crystal  theory  remark  electron barrier from the first layer into the second [eV]
β-(InxGa1−x)2O3 (x = 0.25)/β-Ga2O3 heterojunction (substrate: β-Al0.75Ga1.25O3(001))  an ML model of a dielectric-dependent hybrid+SOC  this method failed a lab check  0.42